Surrogate-model predictions

ML-predicted hybrid DFT (HSE06) run on 4H-SiC (P63mc), As on C's site next to interstitial H finished: binding energy (positive if they attract) (between neutral defects) = 2.71 eV
ML-predicted hybrid DFT (HSE06) run on rhombohedral LaAlO3, Ga–Mg complex (Ga_{La}–Mg_{La}) finished: binding energy (positive if they attract) (Fermi level at mid-gap) = 0.25 eV
ML-estimated hybrid DFT (HSE06) run on HfZrO4 (Pc), Ga–Fe complex (Ga_{Zr}–Fe_{i}), ordered arrangement of the alloy atoms finished: binding energy (positive if they attract) (between neutral defects) = 3.5 eV
ML-predicted hybrid DFT (HSE06) run on anatase TiO2 (I4_1/amd), Ba–Zn complex (Ba_{Ti}–Zn_{Ti}) finished: binding energy (positive if they attract) (between neutral defects) = 1.11 eV